Surrogate-model predictions for known or invented materials (not simulated directly).

- Pb4SnSe5 (R-3m, No. 166): ML-r2SCAN+rVV10 isotopically pure average lattice thermal conductivity at 300 K (r2SCAN, BTE) 1.05 W/m-K
- RbZn3Ag8AsP6S22 (P-1, No. 2), temperature: 300: ML-r²SCAN isotopically pure average lattice thermal conductivity at 300 K (r2SCAN, BTE) 0.40 W/m-K
- LaAuSc2Te6 (P-1, No. 2), T = 300 K: ML-r²SCAN κL (isotopically pure) 1.16 W/m-K
- Al2TcAs2P (P4/ncc, No. 130), T = 300 K: ML-r2SCAN+rVV10 κL (isotopically pure) 21.9 W/m-K
- GaPaS4 (P2/m, No. 10): ML-r2SCAN+rVV10 isotopically pure average lattice thermal conductivity at 300 K (r2SCAN, BTE) 3.15 W/m-K
- GeSSe (Pnna, No. 52): ML-r2SCAN+rVV10 isotopically pure average lattice thermal conductivity at 300 K (r2SCAN, BTE) 3.7 W/m-K
- CuGaAl4O8 (F-43m), at 300 K: ML-r²SCAN κL (isotopically pure) 7.9 W/m-K
- NaYBeF6 (P21/m, No. 11), T = 300 K: ML-r²SCAN κL (isotopically pure) 1.87 W/m-K
- Al2Si3B2O12 (Cmcm, No. 63), T = 300 K: ML-r²SCAN κL (isotopically pure) 21.2 W/m-K
- CdBeTe2 (I-42d, No. 122): ML-r2SCAN+rVV10 isotopically pure average lattice thermal conductivity at 300 K (r2SCAN, BTE) 6.8 W/m-K
- C5H3NO5 (P21, No. 4), temperature: 300: ML-r²SCAN isotopically pure average lattice thermal conductivity at 300 K (r2SCAN, BTE) 1.44 W/m-K
- Li2TlAsS4 (I-42m, No. 121), temperature: 300: ML-r²SCAN isotopically pure average lattice thermal conductivity at 300 K (r2SCAN, BTE) 0.62 W/m-K
- Ga7AsN8 (Cmc21, No. 36): ML-r2SCAN+rVV10 isotopically pure average lattice thermal conductivity at 300 K (r2SCAN, BTE) 56 W/m-K
- K2NiF4-type K2ZnF4: ML-r²SCAN isotopically pure average lattice thermal conductivity at 300 K (r2SCAN, BTE) 2.23 W/m-K
- GeSe3 (Pna21, No. 33), T = 300 K: ML-r2SCAN+rVV10 κL (isotopically pure) 1.19 W/m-K
- Cs2SmMgSc2F13 (Pnma, No. 62), temperature: 300: ML-r²SCAN isotopically pure average lattice thermal conductivity at 300 K (r2SCAN, BTE) 1.14 W/m-K
- AgAlS2 (I-42d), temperature: 300: ML-r2SCAN+rVV10 isotopically pure average lattice thermal conductivity at 300 K (r2SCAN, BTE) 1.03 W/m-K
- FeIn2Se4 (I-4, No. 82), T = 300 K: ML-r2SCAN+rVV10 κL (isotopically pure) 4.3 W/m-K
- K4OsSe6 (R-3c, No. 167): ML-r²SCAN isotopically pure average lattice thermal conductivity at 300 K (r2SCAN, BTE) 0.48 W/m-K
- PdOS (P212121), temperature: 300: ML-r2SCAN+rVV10 isotopically pure average lattice thermal conductivity at 300 K (r2SCAN, BTE) 18.0 W/m-K
- Ca2YAgS4 (P2/m), temperature: 300: ML-r2SCAN+rVV10 isotopically pure average lattice thermal conductivity at 300 K (r2SCAN, BTE) 1.53 W/m-K
- LaHI2 (P63/mmc, No. 194): ML-r2SCAN+rVV10 isotopically pure average lattice thermal conductivity at 300 K (r2SCAN, BTE) 5.3 W/m-K
- Li2FeSiSe4 (I-42m), at 300 K: ML-r²SCAN κL (isotopically pure) 6.3 W/m-K
- La2CuSnO6 (P21/c), at 300 K: ML-r2SCAN+U κL (isotopically pure) 3.4 W/m-K